Approximate values: calculated results with some random noise added.

For a defect pair of a silicon-on-aluminum substitution and a carbon-on-aluminum substitution in corundum (aluminum(III) oxide), the approximate PBE0 (0/-) CTL above the VBM is 5.6 eV.
As for Bi in place of As at the interface of AlAs on GaAs(001) (1.56×10¹⁴ per cm²), the segregation energy from bulk AlAs with approximate r2SCAN meta-GGA comes out at -0.39 eV.
For a defect pair of a sulfur-on-oxygen substitution and a nitrogen-on-oxygen substitution in alpha-quartz silicon(IV) oxide (P3221) (remark: the host may rearrange around N_O–S_O(+2)), we find the approximate HSE06 hybrid DFT (2+/+) CTL above the VBM to be 0.88 eV.
Q: What is the approximate r2SCAN meta-GGA binding energy E_b ((Sr_Hf-Cu_i)[3-] from Sr_Hf[2-] + Cu_i[-], positive = bound) for Sr on Hf's site next to interstitial Cu in monoclinic HfO2 (P21/c) (remark: the host may rearrange around Sr_Hf–Cu_i(-3))? A: about 0.4 eV.
If you need the binding energy E_b ((Sc_Hf-Y_Hf)[2-] from Sc_Hf[-] + Y_Hf[-], positive = bound) for Sc on Hf's site next to Y on Hf's site in HfO2 (Pca21), approximate r2SCAN meta-GGA gives -0.3 eV.
For the solute segregation energy at the strongest trapping site for Sn dissolved in Al at 600 K, the approximate r2SCAN meta-GGA value is -0.7 eV.
Within the approximate HSE06 hybrid DFT approximation, the binding energy E_b ((Cl_O-Hf_Zr)[3+] from Cl_O[3+] + Hf_Zr[0], positive = bound) for a defect pair of a hafnium-on-zirconium substitution and a chlorine-on-oxygen substitution in monoclinic zirconium(IV) oxide (remark: Cl_O–Hf_Zr(+3) has rearranged away from the named sites; the host may rearrange around Cl_O–Hf_Zr(+3); the host may rearrange around Cl_O(+3)) takes the value about -0.10 eV.
